ML estimates for materials that may not exist

Formula	Symmetry	Method	Static dielectric constant κ
Gd$_{2}$Ti$_{5}$Tl$_{6}$O$_{16}$	P1	ML-r2SCAN	48
barium metavanadate (BaV$_{2}$O$_{6}$)	C2/m	ML-r2SCAN	13
chalcopyrite MgSiSb$_{2}$	-	ML-r²SCAN and r²SCAN+rVV10	12
Pb$_{4}$ZrTiO$_{12}$	P$\bar{1}$	ML-r²SCANh	31
Tb7In2Cu3Te15	P42/mmc	ML-r2SCAN	19
LiCuSe	P4/nmm	ML-r2SCAN	16
La$_{2}$PbO$_{5}$	Amm2	ML-r2SCAN	17
K$_{2}$Sn$_{2}$O$_{5}$	C2/c	ML-r²SCAN and r²SCAN+rVV10	9
spinel mercury chromium sulfide	-	ML-r²SCANh	13
Mg$_{2}$VS$_{3}$	P$\bar{3}$m1	ML-PBEsol+U	13
Ca$_{2}$HfSiO$_{6}$	P$\bar{1}$	ML-r2SCAN	18
Rb8In7GaSe16	R-3m	ML-r²SCAN and r²SCAN+rVV10	14